{"formula": "amorphous Ga43Te16Se41 (at.%)", "xc": "ML-r²SCAN+rVV10", "remark": "a learned potential made the glass", "per-atom formation energy [eV atom⁻¹]": -0.5}
{"formula": "junction between GaAs1−xSbx (x = 0.3125) and In0.4375Al0.375Ga0.1875As (substrate: AlAs0.875Sb0.125(001))", "xc": "ML-HSE06 + spin-orbit coupling", "remark": "this method failed a lab check", "valence band offset ΔEv (positive if lower in the second layer) [eV]": 0.5}